tetragonal Y2Pd3LiZr4 [P-4m2]; ML-r²SCAN; reflectance (550 nm): 53.1 %
tetragonal Sr2RhSn3 [P4_2/nmc]; ML-r²SCAN; mean interband ε2 from 800 to 2500 nm: 26.4
PbCoGeO4 [P21]; ML-r2SCAN+U; widest phonon gap: 154 cm-1
triclinic ZnGa2Se3S [P1], T = 300 K; ML-r2SCAN+rVV10; isochoric heat capacity: 1.65 MJ/(m³ K)
hexagonal SrNi3Zn2 [P6/mmm]; ML-r²SCAN; cohesive energy: 3.31 eV/atom
orthorhombic LaLi5 [Cmmm]; ML-r²SCAN; reflectance (650 nm): 72.1 %
orthorhombic Al2BiTe8As6Rh2 [Imm2]; ML-r2SCAN+rVV10; Young's modulus: 67 GPa
hexagonal Gd7Pt3 [P6_3mc]; ML-r²SCAN; states at the Fermi level: 0.73 per eV per atom
Fm-3m Pd(100)/Fm-3m Au(111) junction; ML-r2SCAN+rVV10; contact potential: -0.14 eV
monoclinic Cu3NbOSe3 [Cm], (001) slab, from the bulk band edges; ML-r²SCAN; electron affinity: 3.78 eV
amorphous Si0.78Li0.13Ca0.09O1.715; ML-r2SCAN+rVV10 (remark: a learned potential made the glass); mean bond length: 1.756 Å
orthorhombic LiCaNbO4 [Pnma]; ML-r²SCAN; electron polaron mass: 5.1 m_e
orthorhombic ZnBeBr4 [I222]; ML-r2SCAN+rVV10 shifted to the HSE06 gap; Abbe number: 36.2
BaSrZnHg3P10 [Pm]; ML-r2SCAN shifted to the HSE06 gap; direct absorption at 589 nm: 7.7 per μm
ZnAuS [R-3m]; ML-r2SCAN+rVV10; hydrostatic bulk modulus: 57 GPa
orthorhombic CoPd5Hf3 [Amm2]; ML-r²SCAN; magnetisation: 0.014 T